Surrogate-model predictions

ML-estimated DFT-HSE06 gives Ni on Hf's site next to interstitial F in monoclinic HfO2 (space group P21/c) (remark: shallow levels aren't counted) an ε(3−/1−) − E_v of 2.12 eV.

ML-DFT-HSE06 predicts that the complex formed by C on the Zr site and N on the O site (CZr–NO) in monoclinic ZrO2 (remark: shallow levels aren't counted) has an ε(4+/5+) − E_v of 0.96 eV.

estimated DFT-HSE06 gives the complex formed by Nb on the Si site and Sr on the Si site (NbSi–SrSi) in β-Si3N4 a pair binding energy for p-type limit, E_F = E_v (positive = bound) of 0.28 eV.

ML-DFT-r2SCAN predicts that Hf migration by the vacancy mechanism in NiSi (space group Pnma) (orthorhombic, on Ni's site, paired with a vacancy of Ni) has a migration barrier of 2.4 eV.

surrogate DFT-HSE06 predicts that the complex formed by a Fe interstitial defect and interstitial O (Fe_{i}–O_{i}) in bixbyite In2O3 (space group Ia-3, no. 206) has a pair binding energy for (Fe_{i}–O_{i}) (q = +2) formed from Fe_{i} (q = +2) + O_{i} (q = 0) (positive = bound) of 0.6 eV.

estimated DFT-HSE06 gives In on Si's site next to Nb on Si's site in HfSiO4 (space group I41/amd) a pair binding energy for (In_{Si}–Nb_{Si}) (q = 0) formed from In_{Si} (q = -1) + Nb_{Si} (q = +1) (positive = bound) of 0.38 eV.

ML-estimated DFT-HSE06 gives Be on Al's site next to Y on Al's site in alpha-Al2O3 (space group R-3c) a pair binding energy for (Be_{Al}–Y_{Al}) (q = -1) formed from Be_{Al} (q = -1) + Y_{Al} (q = 0) (positive = bound) of 0.27 eV.

ML-DFT-r2SCAN predicts that diffusion of Si-site Zr via Si vacancies in Si (charge state +2) has a migration barrier of 2.04 eV.

ML-estimated DFT-HSE06 gives the complex formed by Ba on the Al site and W on the Al site (BaAl–WAl) in rhombohedral LaAlO3 a pair binding energy for (Ba_{Al}–W_{Al}) (q = +3) formed from Ba_{Al} (q = 0) + W_{Al} (q = +3) (positive = bound) of 0.15 eV.

estimated DFT-HSE06 predicts that Ca on F's site next to interstitial Cl in CaF2 (space group Fm-3m) (remark: shallow levels aren't counted) has an ε(0/2+) − E_v of 5.16 eV.

surrogate DFT-HSE06 predicts that Te on N's site next to a vacancy of N in wurtzite AlN (space group P63mc) has a pair binding energy for (Te_{N}–V_{N}) (q = 0) formed from Te_{N} (q = +1) + V_{N} (q = -1) (positive = bound) of 2.08 eV.

estimated DFT-HSE06 predicts that Be on Si's site next to S on O's site in alpha-quartz SiO2 (space group P3221) (remark: shallow levels aren't counted) has an ε(1−/0) − E_v of 3.97 eV.

surrogate DFT-r2SCAN gives interstitial N (N_{i}) diffusion in GeO2 (space group P42/mnm, no. 136) (rutile, charge state -3) a migration barrier of 1.78 eV.

ML-estimated DFT-HSE06 predicts that a vacancy of W next to interstitial F in 2H-WS2 (space group P63/mmc) has a pair binding energy for n-type limit, E_F = E_c (positive = bound) of -0.16 eV.

ML-predicted DFT-r2SCAN predicts that diffusion of Au-site As via Au vacancies in Au has a migration barrier of 0.31 eV.

ML-estimated DFT-HSE06 gives the complex formed by In on the B site and Mn on the B site (InB–MnB) in cubic BN (remark: shallow levels aren't counted) an ε(0/1+) − E_v of 1.91 eV.

estimated DFT-HSE06 predicts that the complex formed by As on the C site and Sr on the Si site (AsC–SrSi) in 4H-SiC (remark: shallow levels aren't counted) has an ε(1+/2+) − E_v of 0.16 eV.

ML-predicted DFT-HSE06 predicts that the complex formed by Ca on the Hf site and La on the Zr site (CaHf–LaZr) in ordered Hf0.5Zr0.5O2 (space group Pc, no. 7) (an ordered alloy) has a pair binding energy for (Ca_{Hf}–La_{Zr}) (q = +1) formed from Ca_{Hf} (q = 0) + La_{Zr} (q = +1) (positive = bound) of 0.8 eV.

ML-DFT-HSE06 gives P on Ga's site next to P on Ga's site in beta-Ga2O3 (space group C2/m) (remark: shallow levels aren't counted) an ε(2+/4+) − E_v of 2.79 eV.

surrogate DFT-r2SCAN gives interstitial Ge (Ge_{i}) diffusion in SnO2 (space group P42/mnm, no. 136) (rutile, charge state +4) a migration barrier of 0.53 eV.

ML-predicted DFT-HSE06 predicts that the complex formed by Sn on the Cu site and a Fe interstitial defect (Sn_{Cu}–Fe_{i}) in Cu2O (space group Pn-3m, no. 224) has a pair binding energy for neutral defects (positive = bound) of 0.64 eV.

estimated DFT-HSE06 gives the complex formed by W on the Y site and a Li interstitial defect (W_{Y}–Li_{i}) in C-type Y2O3 (remark: shallow levels aren't counted) an ε(2−/1−) − E_v of 5.37 eV.

ML-estimated DFT-HSE06 predicts that B on Ga's site next to Ti on Ga's site in wurtzite GaN (space group P63mc) (remark: shallow levels aren't counted) has an ε(0/1+) − E_v of 2.8 eV.

surrogate DFT-r2SCAN predicts that diffusion of Al-site Si via Al vacancies in AlAs (charge state -2) has a migration barrier of 2.31 eV.

surrogate DFT-HSE06 gives the complex formed by S on the O site and Zr on the Ga site (SO–ZrGa) in InGaZnO4 (space group P2/m, no. 10) (an ordered alloy) (remark: shallow levels aren't counted) an ε(1+/3+) − E_v of 0.83 eV.

ML-predicted DFT-HSE06 predicts that the complex formed by Al on the In site and Zr on the In site (AlIn–ZrIn) in CuAu-I ordered In0.5Ga0.5As (an ordered alloy) has a pair binding energy for (Al_{In}–Zr_{In}) (q = +1) formed from Al_{In} (q = 0) + Zr_{In} (q = +1) (positive = bound) of -0.06 eV.

ML-DFT-HSE06 predicts that the complex formed by an As vacancy and a N interstitial defect (V_{As}–N_{i}) in zinc blende BAs has a pair binding energy for neutral defects (positive = bound) of 3.79 eV.

ML-predicted DFT-r2SCAN gives interstitial Sn (Sn_{i}) diffusion in Sc2O3 (space group Ia-3, no. 206) (bixbyite, charge state 0) a migration barrier of 1.31 eV.

ML-DFT-HSE06 gives the complex formed by Cu on the Ti site and a vanadium interstitial defect in rutile TiO2 (space group P42/mnm, no. 136) a pair binding energy for neutral defects (positive = bound) of 5.43 eV.

ML-estimated DFT-HSE06 predicts that the complex formed by B on the Mo site and Mn on the Mo site (BMo–MnMo) in 2H-MoS2 (space group P63/mmc, no. 194) (remark: shallow levels aren't counted) has an ε(1−/0) − E_v of 0.33 eV.

surrogate DFT-HSE06 gives Sn on Zn's site next to interstitial Fe in wurtzite ZnO (space group P63mc) (remark: shallow levels aren't counted) an ε(2+/3+) − E_v of 1.32 eV.

ML-DFT-HSE06 predicts that the complex formed by Ca on the Ga site and Cu on the Ga site (CaGa–CuGa) in GaAs (remark: shallow levels aren't counted) has an ε(3−/2−) − E_v of 0.9 eV.